Task: estimate the ML-HSE06 + spin-orbit coupling result for In0.1875Al0.25Ga0.5625As/Al0.5Ga0.5As0.6875Sb0.3125 on InP(001) (remark: this method failed a lab check).
Answer: VBM of the first layer relative to the second layer -0.12 eV

Task: estimate the ML-r2SCAN+rVV10 with HSE06 band edges result for CaGe₂O₅(100) with a W₂C(010) overlayer (remark: this method failed a lab check).
Answer: Schottky barrier height for electrons 0.90 eV

Task: estimate the ML-r2SCAN+U result for Ni₂Y₂O₅ [P2/m, no. 10].
Answer: effective mass of electrons 3.1 m0

Q: What does ML-DFT (r2SCAN) give for Sr5Cu [P4/mmm]?
A: The free-carrier plasma frequency is 2.88 eV.

Q: What does ML-DFT (r2SCAN) give for Hf₂Sc₂Si₈Ag₃Mo₃ [P-4m2, no. 115]?
A: The free-carrier plasma frequency is 2.45 eV.

Q: What does an ML model of the study of adsorption in HSE06 (starting from r2SCAN's structures) give for Ti₇Mg₁₆PbO₃₂(100) surface [C2, no. 5]?
A: The E_ads of CO (HSE06) is -0.61 eV.

Q: What does ML-r2SCAN0 give for Ba24Mg7SnO32 [Fmmm]?
A: The enthalpy of formation is -2.71 eV/atom.

Task: estimate the ML-DFT (r2SCAN) result for a neutral Co vacancy defect in Pd₉Ni₄Co₈Zn₂ [I4/mcm, no. 140] (Co-rich chemical potentials).
Answer: defect formation energy 1.28 eV